Surrogate-model predictions

With ML-predicted HSE06, we obtain for gallium on the indium site paired with an extra, interstitial carbon atom in zinc-blende InP a neutral complex dissociation energy of 0.43 eV.
With estimated HSE06, we obtain for C on O's site next to a vacancy of Al in α-Al2O3 a binding energy (positive if they attract) (C_O(-1) + v_Al(-3) → C_O–v_Al(-4)) of -1.29 eV.
Calculations on F on O's site next to interstitial Li in monoclinic HfO2 with estimated HSE06 yield a binding energy for E_F pinned at the conduction band's bottom of 0.57 eV.
With ML-predicted HSE06, we obtain for In substituting for Ga next to a W atom occupying a Ga site in wurtzite GaN a binding energy for all-neutral constituents of 0.05 eV.
With surrogate HSE06, we obtain for Se on Si's site next to interstitial N in 4H-SiC a pair binding energy (Se_Si(+1) + N_i(0) → Se_Si–N_i(+1)) of 1.73 eV.
Calculations on the Ca_Ga-Na_In complex in crystalline InGaZnO4, with Ga and Zn ordered in rows with estimated HSE06 yield a stabilization energy of the pair in Ca_Ga(-1) + Na_In(0) → Ca_Ga–Na_In(-1) of 0.44 eV.
With estimated HSE06, we obtain for a single Ga atom replacing Al and a single Re atom replacing Al on neighbouring sites in w-AlN a binding energy for all-neutral constituents of 0.02 eV.
With ML-estimated HSE06, we obtain for Be on the Zr sublattice with Ga occupying one Zr site as its nearest neighbour in monoclinic ZrO2 (space group P21/c) a pair binding energy (Be_Zr(+1) + Ga_Zr(0) → Be_Zr–Ga_Zr(+1)) of 1.24 eV.
With ML-predicted HSE06, we obtain for the Ag_Ga-Ge_Ga complex in β-Ga2O3 a binding energy (positive if they attract) (Ag_Ga(-1) + Ge_Ga(+1) → Ag_Ga–Ge_Ga(0)) of 0.59 eV.
Calculations on Br on As's site next to interstitial C in zinc-blende BAs with surrogate HSE06 yield an equilibrium binding energy at the conduction band's bottom of 0.9 eV.
With surrogate HSE06, we obtain for the first-neighbour pair formed by substitutional Ge on the C site and an extra Cr atom between lattice sites in C (space group Fd-3m) a pair binding energy (Ge_C(0) + Cr_i(+2) → Ge_C–Cr_i(+2)) of 0.4 eV.
With estimated HSE06, we obtain for a single Ga vacancy directly beside Ag on the Ga sublattice in zinc-blende GaAs (space group F-43m) a stabilization energy of the pair in Ag_Ga(-2) + v_Ga(-2) → Ag_Ga–v_Ga(-4) of -0.54 eV.
With estimated HSE06, we obtain for the Re_Si-F_i complex in alpha-quartz SiO2 (space group P3221) a binding energy of the neutral pair of 4.17 eV.
Calculations on a complex of the W-on-Ti substitution and the Zn-on-Ti substitution at nearest-neighbour separation in rutile TiO2 with ML-estimated HSE06 yield a fixed-charge binding energy for W_Ti(+1) + Zn_Ti(-2) → W_Ti–Zn_Ti(-1) of 0.28 eV.
With ML-HSE06, we obtain for a nearest-neighbor pair of a N interstitial and F on the S site in zinc-blende ZnS a binding energy (positive if they attract) (Fermi level at the conduction band's bottom) of 0.78 eV.
Calculations on the B_In-Ca_In pair in bixbyite In2O3 with ML-HSE06 yield a binding energy (Fermi level at the host's own trapped hole's level) of 0.7 eV.
With estimated HSE06, we obtain for the nearest-neighbour configuration of substitutional C on the F site and As at a site normally held by Ca in CaF2 (space group Fm-3m) a pair binding energy for a Fermi level at mid-gap of 3.73 eV.
With estimated HSE06, we obtain for zinc at a lanthanum site beside aluminum substituting for lanthanum in A-type La2O3 a binding energy with pair and constituents neutral of 0.33 eV.
Calculations on a vacancy on the Zr sublattice and the Hf vacancy side by side in Hf0.5Zr0.5O2 in hafnia's polar orthorhombic form, with Hf and Zr in alternate (001) planes with ML-predicted HSE06 yield a pair binding energy at total charge -6 of -0.13 eV.
Calculations on interstitial Co next to interstitial H in wurtzite BeO with surrogate HSE06 yield a binding energy associated with Co_i(-3) + H_i(-1) → Co_i–H_i(-4) of -0.59 eV.
With surrogate HSE06, we obtain for a complex of Si occupying one Se site and a single Ti atom replacing W at nearest-neighbour separation in 2H-WSe2 (space group P63/mmc) a Fermi-level-dependent binding energy at mid-gap of -0.07 eV.
Calculations on a complex of Ag in place of one Si atom and B at a Si site in diamond cubic Si (space group Fd-3m) with estimated HSE06 yield an energy gain upon Ag_Si(+1) + B_Si(-1) + h⁺ → Ag_Si–B_Si(+1) of 0.73 eV.
Calculations on one H atom in an interstitial position with the C-on-O substitution as its nearest neighbour in rutile SnO2 with ML-predicted HSE06 yield a binding energy (Fermi level at the valence band's top) of -1.63 eV.
With ML-predicted HSE06, we obtain for C on La's site next to Ca on Al's site in rhombohedral LaAlO3 a Fermi-level-dependent binding energy at mid-gap of 1.06 eV.